Machine-learning estimates, not calculations

| formula | method | remark | ideal work of separation [J/m2] |
|---|---|---|---|
| cubic Ir(100)/cubic CaF2(110) interface | ML-r2SCAN+rVV10 | this method failed a lab check: work of separation | 0.6 |
| face-centered cubic Ag(110)/trigonal MgI2(01-11) interface | ML-r2SCAN+rVV10 | this method failed a lab check: work of separation | 0.5 |
| I4/mcm Fe2B(101) on R-3m Pt3Te4(0001) | ML-r2SCAN+rVV10 | - | 1.4 |
| La(001) on Ti-ended Ti2AlC(0001) (211 MAX structure) | ML-r2SCAN+rVV10 | this method has passed no lab check, and failed one on pairs that react | 2.5 |
| monoclinic TaS3(10-2)/bcc Nb(100) interface | ML-r2SCAN+rVV10 | - | 3.4 |
| β-Ta2N(0001)/C15 YRh2(111) interface | ML-r2SCAN+rVV10 | - | 4.1 |
| hexagonal GaN(11-20)/α-Cr2O3(01-12) interface | ML-r2SCAN+rVV10 | - | 3.1 |
| CsCl-type LiTl(110)/trigonal SiO2(10-10) interface | ML-r2SCAN+rVV10 | this method failed a lab check: work of separation | 2.4 |
| orthorhombic NiSi(111)/monoclinic ScNbO4(110) interface | ML-r2SCAN+rVV10 | this method failed a lab check: work of separation | 1.4 |
| B-terminated W2B(001) (CuAl2 type) with a Pt(001) overlayer | ML-r2SCAN+rVV10 | this method has passed no lab check, and failed one on pairs that react | 4.9 |
| Pnma Co2Si(100) on C2/c Cu6Sn5(001) | ML-r2SCAN+rVV10 | - | 3.4 |
| cubic Sc4C3(110)/tetragonal LaOF(100) interface | ML-r2SCAN+rVV10 | - | 1.8 |